Estimates for ideal, clean interfaces

Task: estimate the ML-r²SCAN+rVV10 result for TiB2 (10-11) [P6/mmm]/K2S (111) [Fm-3m] (remark: this method failed a lab check: work of separation).
Answer: work of separation per unit area 0.44 J/m^2

Q: What does ML-r²SCAN+rVV10 give for Rh (111)/ε-TaN-type TaN (11−20) (remark: this method has passed no lab check, and failed one on pairs that react)?
A: The interface separation energy is 2.95 J/m^2.

Task: estimate the ML-r²SCAN+rVV10 result for Co2Si (101) [Pnma]/KErTe2 (0001) [R-3m] (remark: this method failed a lab check: work of separation).
Answer: work of separation per unit area 0.54 J/m^2

Q: What does ML-r²SCAN+rVV10 give for P-3m1 Tm2O2S(0001) on Pmc21 InGaN2(010) [wurtzite (10-10)]?
A: The work of separation per unit area is 1.68 J/m^2.

Task: estimate the ML-r²SCAN+rVV10 result for P-3m1 HfS2(0001) on P21/m ZrS3(001).
Answer: work of separation per unit area 0.26 J/m^2

Task: estimate the ML-r²SCAN+rVV10 result for Ta2Ni (110) [I4/mcm]/Fe2B (211) [I4/mcm].
Answer: work of separation per unit area 4.93 J/m^2

Q: What does ML-r²SCAN+rVV10 give for I4/mcm CuAl2(211) on I41/amd YSi2(103)?
A: The work of separation per unit area is 1.89 J/m^2.

Task: estimate the ML-r²SCAN+rVV10 result for ThN (111) [Fm-3m]/Pd3Sn (111) [Pm-3m].
Answer: work of separation per unit area 3.63 J/m^2

Q: What does ML-r²SCAN+rVV10 give for YGe (010) [Cmcm]/TiO (20-1) [C2/m]?
A: The work of separation per unit area is 2.43 J/m^2.

Task: estimate the ML-r²SCAN+rVV10 result for Sr2Ta2O7 (010) [Cmcm]/Cu2CdGeTe4 (103) [I-42m].
Answer: work of separation per unit area 0.34 J/m^2

Task: estimate the ML-r²SCAN+rVV10 result for I4/m Ti5Te4(100) on R-3m Bi2Se3(0001) (remark: this method failed a lab check: work of separation).
Answer: work of separation per unit area 0.26 J/m^2

Q: What does ML-r²SCAN+rVV10 give for TaB (001) [Cmcm]/BaH2 (001) [Pnma] (remark: this method failed a lab check: work of separation)?
A: The work of separation per unit area is 1.53 J/m^2.

Q: What does ML-r²SCAN+rVV10 give for P4/mmm BaNb4O6(001) on P63/mmc Pt2B(0001)?
A: The work of separation per unit area is 1.79 J/m^2.

Q: What does ML-r²SCAN+rVV10 give for Ag (001)/AlPO4 (10−12) (remark: this method failed a lab check: a work of adhesion's change between two substrates)?
A: The interface separation energy is 0.35 J/m^2.

Q: What does ML-r²SCAN+rVV10 give for V3B4 (110) [Immm]/W (110) [Im-3m]?
A: The work of separation per unit area is 5.19 J/m^2.

Task: estimate the ML-r²SCAN+rVV10 result for NbN (10-12) [P-6m2]/Ni2Ge (001) [Pnma].
Answer: work of separation per unit area 4.21 J/m^2

Task: estimate the ML-r²SCAN+rVV10 result for BeS (110) [F-43m]/Sm2O2S (0001) [P-3m1].
Answer: work of separation per unit area 1.07 J/m^2

Task: estimate the ML-r²SCAN+rVV10 result for P63/mmc Sm(0001) on Imma SiB3(110) (remark: this method failed a lab check: work of separation).
Answer: work of separation per unit area 3.32 J/m^2

Task: estimate the ML-r²SCAN+rVV10 result for HfTe5 (010) [Cmcm]/SrMg2Bi2 (0001) [P-3m1] (remark: this method failed a lab check: work of separation).
Answer: work of separation per unit area 0.36 J/m^2

Q: What does ML-r²SCAN+rVV10 give for Fe3C (110) [Pnma]/TiB2 (10-11) [P6/mmm]?
A: The work of separation per unit area is 4.19 J/m^2.

Task: estimate the ML-r²SCAN+rVV10 result for Ga (010)/Ta2O5 (111) (remark: this method failed a lab check: a work of adhesion's change between two substrates).
Answer: interface separation energy 0.87 J/m^2

Task: estimate the ML-r²SCAN+rVV10 result for W (100) [Im-3m]/Bi2Te2Se (0001) [R-3m] (remark: this method failed a lab check: work of separation).
Answer: work of separation per unit area 2.26 J/m^2

Q: What does ML-r²SCAN+rVV10 give for CuZn (110)/LaOBr (001) (remark: this method failed a lab check: a work of adhesion's change between two substrates)?
A: The interface separation energy is 0.27 J/m^2.

Q: What does ML-r²SCAN+rVV10 give for K (110)/CaTiO3 (001) (remark: this method failed a lab check: a work of adhesion's change between two substrates)?
A: The interface separation energy is 0.65 J/m^2.